# Output of a DFT surrogate for materials that may not exist (not calculations)

crystal & functional & remark & conduction band offset (barrier for electrons) [eV] \\
\hline
4H-SiC covered by a-Ba$_{0.6}$Zr$_{0.4}$O$_{1.4}$ & ML-r²SCAN with hybrid band edges & a learned potential made the glass; this method failed a lab check & 0.10 \\
GaN covered by a-Ti$_{0.8}$Sr$_{0.2}$O$_{1.8}$ & ML-r²SCAN with hybrid band edges & a learned potential made the glass; this method failed a lab check & 0.96 \\
amorphous Ti0.6Pr0.4O1.1N0.47 on GaN & ML-r²SCAN with hybrid band edges & a learned potential made the glass; this method failed a lab check; 4f levels left out & 0.67 \\
4H-SiC covered by a-Be$_{0.8}$Hf$_{0.2}$O$_{1.2}$ & ML-r²SCAN with hybrid band edges & a learned potential made the glass; this method failed a lab check & 1.60 \\
GaN covered by a-Sn$_{0.8}$Hf$_{0.2}$O$_{1.22}$N$_{0.52}$ & ML-r²SCAN with hybrid band edges & a learned potential made the glass; this method failed a lab check & -0.60 \\
amorphous La0.8Hf0.2O1.37N0.15 on 4H-SiC & ML-r²SCAN with hybrid band edges & a learned potential made the glass; this method failed a lab check & 0.24 \\
InAlAs$_2$ covered by a-CaO & ML-r²SCAN with hybrid band edges & a learned potential made the glass; this method failed a lab check & 1.25 \\
3C-SiC covered by a-Hf$_{0.9}$Be$_{0.1}$O$_{1.9}$ & ML-r²SCAN with hybrid band edges & a learned potential made the glass; this method failed a lab check & 2.48 \\